ZrZn on AlN(10-10) | ML-DFT (r2SCAN) | interface energy E_int 1.7 J/m2
Y2MoO6(1 0 -1) surface [P-1] | ML-DFT (r2SCAN) | IP 6.7 eV
non-crystalline Ge47Te34Se19 | ML-r2SCAN+rVV10 (remark: a learned potential made the glass) | E_form 0.0 eV per atom
Bi2CuO4 [P4/ncc], at 300 K | ML-DFT (r2SCAN) | isotope-pure lattice thermal conductivity (LTC) 5 W/m·K
Zr5C2(1 1 2) surface [C2/c] | ML-r2SCAN+rVV10 | surface formation energy 2.2 J/m2
Hf3AuC(0 1 0) surface [Cmcm] | ML-RPBE | H adsorption energy (RPBE) -0.8 eV
CaNiCo2O6 [Cmcm] | ML-DFT (r2SCAN) | predicted energy band gap 0.9 eV
amorphous Al42Ta24La20Si14 oxide | ML-DFT (r2SCAN) (remark: a learned potential made the glass) | E_form -3.2 eV per atom
ZrIrZn [Cmcm], (021) surface | ML-DFT (r2SCAN) | E_vac − EF 3.4 eV
PdMoO4 [C2/c] | ML-r2SCAN+U | low-frequency dielectric constant 7
CoPd [P4/nmm] | ML-hybrid DFT (HSE06) | predicted energy band gap 0.0 eV
non-crystalline 61Bi2O3–21Lu2O3–18Nb2O5 (mol%) | ML-r2SCAN+rVV10 (remark: a learned potential made the glass) | E_form -2.2 eV per atom
YbPb2(1 0 0) surface [Fd-3m] | ML-DFT (r2SCAN) | surface formation energy 0.5 J/m2
ScHf5N6 [C2/m] | ML-DFT (PBEsol) | predicted energy band gap 0.0 eV
Mn2In2Si [P-3m1] | ML-DFT (r2SCAN) | bulk modulus K 69 GPa
C10H14N4O2 [Cc] | ML-hybrid DFT (HSE06) | clamped-ion dielectric permittivity ε(∞) 2.7